Mg2SnSiP4 (I-4, #82), As_Sn / ML-r2SCAN with HSE06 band edges (remark: further charges may be stable) / acceptor level (-/0) above Ev 2.00 eV
ZrO2 (zirconium oxide) (P-1, #2), F_O / ML-r2SCAN with HSE06 band edges (remark: further charges may be stable) / acceptor level (-/0) above Ev 5.16 eV
ZnSiP2 (I-42d), Li on Zn's site / ML-DD-RSH-CAM (remark: further charges may be stable) / acceptor level (-/0) above Ev 0.03 eV
Sc4SeS5 (C2/m), N on Se's site / ML-hybrid DFT (HSE06) (remark: further charges may be stable) / acceptor level (-/0) above Ev 0.09 eV
Li2BeB2O5 (C2/c, #15), Ag_B / ML-hybrid DFT (HSE06) (remark: further charges may be stable) / acceptor level (-/0) above Ev 2.76 eV
AgScSnS3 (Cmcm, #63), As_Ag / ML-hybrid DFT (HSE06) (remark: further charges may be stable) / acceptor level (-/0) above Ev 1.30 eV
RhPSe (Pmn21), P vacancy / ML-r2SCAN+rVV10 with HSE06 band edges (remark: further charges may be stable) / acceptor level (-/0) above Ev 0.47 eV
Sr4RhTaO8 (Cmmm), Mg on Sr's site / ML-hybrid DFT (HSE06) (remark: further charges may be stable) / acceptor level (-/0) above Ev 3.11 eV
NaAuO (I4/mmm, #139), Ni_Au / ML-r2SCAN+rVV10 with HSE06 band edges (remark: further charges may be stable) / acceptor level (-/0) above Ev 2.17 eV
Ca3AlP3 (Pnma, #62), Mg_Al / ML-r2SCAN with HSE06 band edges (remark: further charges may be stable) / acceptor level (-/0) above Ev 0.10 eV
RbAsSe2 (Pbca, #61), Se_As / ML-r2SCAN+rVV10 with HSE06 band edges (remark: further charges may be stable) / acceptor level (-/0) above Ev 0.84 eV
monoclinic celsian barium aluminum silicate, Cr_Al / ML-r2SCAN with HSE06 band edges (remark: further charges may be stable) / acceptor level (-/0) above Ev 5.06 eV